Within ML-r2SCAN, RbGeVO4 (P21/m) is found to have an E_f of -2.17 eV atom⁻¹.